Calculated results with some random noise added

polar orthorhombic HfO2, S_O–V_O pair with charge +2 by approximate r2SCAN → migration energy (along [0 0 1]) 1.65 eV
wurtzite GaN (P63mc), Ca atom occupying a Ga site next to substitutional P on the N sublattice by approximate HSE06 (remark: Ca_Ga–P_N can rearrange into a lower defect) → 0/-1 thermodynamic level (from VBM) 1.49 eV